non-crystalline Hf<sub>0.39</sub>La<sub>0.24</sub>Ti<sub>0.21</sub>Zr<sub>0.16</sub>O<sub>x</sub> | ML-r2SCAN+rVV10 (remark: a learned potential made the glass) | formation energy: -3.7 eV/atom
a-Ti–W–B (74 at.% Ti, 6 at.% W and 20 at.% B) | ML-r²SCAN (remark: a learned potential made the glass) | formation energy: -0.1 eV/atom
non-crystalline Te<sub>0.57</sub>Sc<sub>0.43</sub>O<sub>x</sub> | ML-r2SCAN+rVV10 (remark: a learned potential made the glass) | formation energy: -2.1 eV/atom
amorphous Cu64Y36 oxide | ML-r2SCAN+rVV10 (remark: a learned potential made the glass) | formation energy: -2.3 eV/atom
amorphous Nb59Ni41 oxide | ML-r2SCAN+rVV10 (remark: a learned potential made the glass) | formation energy: -2.5 eV/atom
non-crystalline In–Te–Se (11 at.% In, 11 at.% Te and 78 at.% Se) | ML-r2SCAN+rVV10 (remark: a learned potential made the glass) | formation energy: -0.1 eV/atom
non-crystalline In–Se–S (21 at.% In, 71 at.% Se and 8 at.% S) | ML-r2SCAN+rVV10 (remark: a learned potential made the glass) | formation energy: -0.2 eV/atom
non-crystalline silicon yttrium aluminum oxynitride (Si<sub>0.74</sub>Y<sub>0.17</sub>Al<sub>0.09</sub>O<sub>0.296</sub>N<sub>1.049</sub>) | ML-r2SCAN+rVV10 (remark: a learned potential made the glass) | formation energy: -1.6 eV/atom
amorphous Ni64Hf21Mg15 oxide | ML-r2SCAN+rVV10 (remark: a learned potential made the glass) | formation energy: -2.4 eV/atom
non-crystalline Se–S (42 at.% Se and 58 at.% S) | ML-r2SCAN+rVV10 (remark: a learned potential made the glass) | formation energy: 0.1 eV/atom
non-crystalline Ge–Sb–Te–Se (12 at.% Ge, 15 at.% Sb, 66 at.% Te and 7 at.% Se) | ML-r2SCAN+rVV10 (remark: a learned potential made the glass) | formation energy: 0.0 eV/atom
non-crystalline Ti<sub>0.36</sub>Ta<sub>0.33</sub>Hf<sub>0.18</sub>Nb<sub>0.13</sub>O<sub>x</sub> | ML-r2SCAN+rVV10 (remark: a learned potential made the glass) | formation energy: -3.2 eV/atom
non-crystalline Ge<sub>0.72</sub>Zn<sub>0.16</sub>Si<sub>0.12</sub>O<sub>x</sub> | ML-r2SCAN+rVV10 (remark: a learned potential made the glass) | formation energy: -1.8 eV/atom
non-crystalline ZnAlO<sub>x</sub> (Zn:Al = 91:9) | ML-r2SCAN+rVV10 (remark: a learned potential made the glass) | formation energy: -1.7 eV/atom
amorphous B59Si24Fe17 oxide | ML-r2SCAN+rVV10 (remark: a learned potential made the glass) | formation energy: -2.6 eV/atom
amorphous Si76Hf24 oxynitride with 41% N | ML-r2SCAN+rVV10 (remark: a learned potential made the glass) | formation energy: -2.3 eV/atom
amorphous Mg60Ni40 oxide | ML-r2SCAN+rVV10 (remark: a learned potential made the glass) | formation energy: -2.3 eV/atom
non-crystalline GeSnO<sub>x</sub> (Ge:Sn = 57:43) | ML-r2SCAN+rVV10 (remark: a learned potential made the glass) | formation energy: -1.7 eV/atom
amorphous Y14Se86 | ML-r2SCAN+rVV10 (remark: a learned potential made the glass) | formation energy: -0.3 eV/atom
amorphous Fe27Co58Sr9Al6 | ML-r²SCAN (remark: a learned potential made the glass) | formation energy: 0.1 eV/atom
amorphous Bi53Ba47 oxide | ML-r2SCAN+rVV10 (remark: a learned potential made the glass) | formation energy: -2.0 eV/atom
non-crystalline Ge–Te–S (43 at.% Ge, 29 at.% Te and 28 at.% S) | ML-r2SCAN+rVV10 (remark: a learned potential made the glass) | formation energy: -0.1 eV/atom
amorphous Co49Zr24Ni27 | ML-r²SCAN (remark: a learned potential made the glass) | formation energy: -0.1 eV/atom
non-crystalline ZrTiO<sub>x</sub> (Zr:Ti = 63:37) | ML-r2SCAN+rVV10 (remark: a learned potential made the glass) | formation energy: -3.5 eV/atom
amorphous Sb57Se43 | ML-r2SCAN+rVV10 (remark: a learned potential made the glass) | formation energy: -0.1 eV/atom
non-crystalline indium tungsten oxide (In<sub>0.96</sub>W<sub>0.04</sub>O<sub>1.56</sub>) | ML-r2SCAN+rVV10 (remark: a learned potential made the glass) | formation energy: -1.8 eV/atom
amorphous W82Ti18 | ML-r²SCAN (remark: a learned potential made the glass) | formation energy: 0.3 eV/atom
amorphous Sn43Al25In21N11 oxide | ML-r2SCAN+rVV10 (remark: a learned potential made the glass) | formation energy: -2.1 eV/atom
non-crystalline Ag–Sb–Te–Se (30 at.% Ag, 27 at.% Sb, 23 at.% Te and 20 at.% Se) | ML-r2SCAN+rVV10 (remark: a learned potential made the glass) | formation energy: 0.0 eV/atom
amorphous Y55B32Si13 | ML-r²SCAN (remark: a learned potential made the glass) | formation energy: -0.3 eV/atom
amorphous Co52B34W14 | ML-r²SCAN (remark: a learned potential made the glass) | formation energy: 0.0 eV/atom
non-crystalline silicon zirconium oxynitride (Si<sub>0.86</sub>Zr<sub>0.14</sub>O<sub>1.021</sub>N<sub>0.653</sub>) | ML-r2SCAN+rVV10 (remark: a learned potential made the glass) | formation energy: -2.2 eV/atom